ML-PBEsol gives the (110) surface of Ti9W9Re8Nb6 (Fm-3m) an E<sub>surf</sub> of 3.1 J/m².